compound	space group	theory	r2SCAN plasma frequency [eV]
monoclinic TiNb7In8Sn8	Cm, #8	ML-r2SCAN meta-GGA	2.1